1. SnMgSr2Te4 (space group #4): ML-r²SCAN static dielectric constant 25.4
2. MoBa3N4 (space group #61), sodium replacing barium: an ML model of the study of a defect (r²SCAN, against HSE06's band edges) (remark: further charges may be stable) defect's formation energy in mid-gap, under the growth that favours it 0.83 eV
3. Li16Ge7O24C (space group #1): ML-HSE06 estimated band gap 5.57 eV
4. WBeCs2Se2S3 (space group #15), temperature: 300 K: ML-r²SCAN isotopically pure lattice thermal conductivity 0.50 W/(m K)